Values estimated by a neural network for known or invented materials (not simulated directly).

crystal & space group & method & remark & result \\
\hline
ZnSe(110) (F-43m) covered by TlCl(110) (Pm-3m) & - & ML-r2SCAN+rVV10 with HSE06 band edges & - & valence offset (film less substrate) -1.05 eV \\
a-Hf-La-Si-O (cation ratio Hf:La:Si = 69:22:9) & - & ML-r2SCAN+rVV10 & a learned potential made the glass & Young's modulus 120 GPa \\
Pr3InN & Pm-3m, cubic & ML-r2SCAN+rVV10 & - & formation energy -1.05 eV per atom \\
Sc5PSe5 & C2/m, monoclinic & ML-r2SCAN & - & shear modulus 52 GPa \\